amorphous As17Mg33Se50; ML-r2SCAN+rVV10 (remark: a learned potential made the glass); Young's modulus: 35.1 GPa
amorphous Si0.82Y0.11Sr0.07O1.875; ML-r2SCAN+rVV10 (remark: a learned potential made the glass); Young's modulus: 67 GPa
amorphous Hf90Ca10 oxide; ML-r2SCAN+rVV10 (remark: a learned potential made the glass); Young's modulus: 141 GPa
amorphous Te46Hf34Ta20 oxide; ML-r2SCAN+rVV10 (remark: a learned potential made the glass); Young's modulus: 73 GPa
amorphous Si44Al30Hf26 oxynitride with 58% N; ML-r2SCAN+rVV10 (remark: a learned potential made the glass); Young's modulus: 174 GPa
amorphous Zr43Ca17Pd30Ti10; ML-r²SCAN (remark: a learned potential made the glass; the modulus is about 15% above a fully relaxed glass's); Young's modulus: 54 GPa
amorphous W0.73La0.27O2.595; ML-r2SCAN+rVV10 (remark: a learned potential made the glass); Young's modulus: 40.5 GPa
amorphous Fe67B18Mo15; ML-r²SCAN (remark: a learned potential made the glass; the modulus is about 15% above a fully relaxed glass's); Young's modulus: 172 GPa
amorphous N25Ta4W5Zr66; ML-r²SCAN (remark: a learned potential made the glass; the modulus is about 15% above a fully relaxed glass's); Young's modulus: 131 GPa
amorphous Sn91Ta9 oxide; ML-r2SCAN+rVV10 (remark: a learned potential made the glass); Young's modulus: 125 GPa
amorphous Ge25Se14Te51Zn10; ML-r2SCAN+rVV10 (remark: a learned potential made the glass); Young's modulus: 23.7 GPa
amorphous Co52Ni37Zr11; ML-r²SCAN (remark: a learned potential made the glass; the modulus is about 15% above a fully relaxed glass's); Young's modulus: 139 GPa